Surrogate-model predictions

B2 ThTe (110)/trigonal PtSe<sub>2</sub> (0001) stack by estimated r²SCAN+rVV10 => interface separation energy 1.32 J m⁻²
P4/mmm CoPt(001) on P-3m1 Ag2BaS2(10-11) by estimated r²SCAN+rVV10 (remark: this method failed a lab check: work of separation) => interface separation energy 1.78 J m⁻²
rhombohedral Bi (01-12)/cubic La (100) stack by estimated r²SCAN+rVV10 => interface separation energy 2.29 J m⁻²
tetragonal MoSi<sub>2</sub> (001)/bct In (101) stack by estimated r²SCAN+rVV10 => interface separation energy 1.52 J m⁻²
TiO<sub>2</sub> (101) (anatase type)/CoAl (110) interface by estimated r²SCAN+rVV10 (remark: this method failed a lab check: a work of adhesion's change between two substrates) => work of interfacial separation per unit area 1.11 J m⁻²
L12 ThRh<sub>3</sub> (110)/hexagonal C (0001) stack by estimated r²SCAN+rVV10 => interface separation energy 1.17 J m⁻²
K-terminated cubic perovskite-structured KMgF<sub>3</sub> (001)/AgMg (110) interface by estimated r²SCAN+rVV10 (remark: this method failed a lab check: a work of adhesion's change between two substrates) => work of interfacial separation per unit area 0.32 J m⁻²
I-42d CuPN2(101) on P63/mmc BaAgP(10-10) by estimated r²SCAN+rVV10 => interface separation energy 1.93 J m⁻²
hexagonal YCu<sub>5</sub> (0001)/trigonal TiS<sub>2</sub> (0001) stack by estimated r²SCAN+rVV10 (remark: this method failed a lab check: work of separation) => interface separation energy 2.09 J m⁻²
body-centered cubic V (110)/tetragonal KAgO (110) stack by estimated r²SCAN+rVV10 (remark: this method failed a lab check: work of separation) => interface separation energy 3.35 J m⁻²
Pt-terminated delafossite-structured PtCoO<sub>2</sub> (0001)/Ga (010) interface by estimated r²SCAN+rVV10 (remark: this method has passed no lab check, and failed one on pairs that react) => work of interfacial separation per unit area 4.54 J m⁻²
body-centered cubic W (100)/monoclinic Zn<sub>3</sub>Mo<sub>2</sub>O<sub>9</sub> (101) stack by estimated r²SCAN+rVV10 (remark: this method failed a lab check: work of separation) => interface separation energy 2.53 J m⁻²
B35 CoSn (0001)/zinc-blende BN (111)B stack by estimated r²SCAN+rVV10 (remark: this method failed a lab check: work of separation) => interface separation energy 3.28 J m⁻²
fcc Cu (111)/orthorhombic BaAu<sub>2</sub>P<sub>4</sub> (001) stack by estimated r²SCAN+rVV10 (remark: this method failed a lab check: work of separation) => interface separation energy 2.14 J m⁻²
R-3m Bi4Se3(0001) on R-3m KLaS2(10-11) by estimated r²SCAN+rVV10 (remark: this method failed a lab check: work of separation) => interface separation energy 0.29 J m⁻²
hexagonal Hf (10-11)/monoclinic AlNbO<sub>4</sub> (20-1) stack by estimated r²SCAN+rVV10 (remark: this method failed a lab check: work of separation) => interface separation energy 1.61 J m⁻²